Estimated by a model fitted to DFT

| Crystal | Functional | Remark | Work of separation [J/m²] |
|---|---|---|---|
| Ni$_{3}$Sn$_{4}$(20$\bar{1}$) deposited on Ir$_{3}$Si(110) | ML-estimated r2SCAN+rVV10 | - | 3.85 |
| Y$_{2}$BiO$_{2}$(101) deposited on Ge$_{2}$ON$_{2}$(110) | ML-estimated r2SCAN+rVV10 | this method failed a lab check: work of separation | 2.01 |
| LaSe(100) deposited on B$_{6}$P(0001) | ML-estimated r2SCAN+rVV10 | this method failed a lab check: work of separation | 2 |
| I41/a SrWO4(112) on R-3m RbDyO2(10-14) | ML-estimated r2SCAN+rVV10 | - | 0.84 |
| InSe(0001) [P$\bar{6}$m2] deposited on TlI(111) | ML-estimated r2SCAN+rVV10 | - | 0.22 |
| ZrN(100) deposited on TiGa$_{3}$(101) | ML-estimated r2SCAN+rVV10 | - | 1.87 |
| ZrRu(111) deposited on ZrNi$_{3}$(0001) | ML-estimated r2SCAN+rVV10 | - | 4.07 |
| P63/mmc Ti2GaC(10-10) on Pmc21 AlGaN2(010) [wurtzite (10-10)] | ML-estimated r2SCAN+rVV10 | this method failed a lab check: work of separation | 1.61 |